Calculated results with some random noise added

We ran approximate HSE06 hybrid DFT on the S-Mg pair (S_{O}–Mg_{Ga}) in beta-gallium oxide and found that its binding energy Eb for EF at the CBM (positive means attraction) is 0.06 eV. We ran approximate HSE06 hybrid DFT on S on O's site next to a vacancy of O in monoclinic HfO2 (P21/c) (remark: a level of S_O–v_O may be missing) and found that its binding energy Eb for S_{O}[−] + V_{O}[−] ⇌ (S_{O}-V_{O})[2−] (positive means attraction) is 0.39 eV. When the P-C pair (P_{N}–C_{N}) in wurtzite gallium nitride (P63mc, No. 186) is calculated with approximate HSE06 hybrid DFT, the binding energy Eb for C_{N}[−] + P_{N}[0] ⇌ (C_{N}-P_{N})[−] (positive means attraction) is 0.21 eV. We ran approximate HSE06 hybrid DFT on the F-C pair (F_{C}–C_{Si}) in 4H-silicon carbide (P63mc, No. 186) and found that its binding energy Eb for C_{Si}[0] + F_{C}[−] ⇌ (C_{Si}-F_{C})[−] (positive means attraction) is 2.64 eV. We ran approximate HSE06 hybrid DFT on the vacancy-F pair (V_{O}–F_{O}) in monoclinic ordered Hf0.5Zr0.5O2 (Pc, No. 7) (ordered alloy) and found that its binding energy Eb for F_{O}[+] + V_{O}[0] ⇌ (F_{O}-V_{O})[+] (positive means attraction) is 0.04 eV. We ran approximate HSE06 hybrid DFT on the Sn-B pair (Sn_{Ga}–B_{Ga}) in zincblende gallium arsenide and found that its binding energy Eb for EF at the CBM (positive means attraction) is 0.43 eV. We ran approximate HSE06 hybrid DFT on the Hf-Hf pair (Hf_{Al}–Hf_{Al}) in wurtzite aluminum nitride (P63mc, No. 186) and found that its binding energy Eb for EF at midgap (positive means attraction) is -0.31 eV. When Ge on Si's site next to interstitial Fe in diamond cubic Si (Fd-3m) is calculated with approximate HSE06 hybrid DFT, the binding energy Eb for neutral defects (positive means attraction) is -0.1 eV.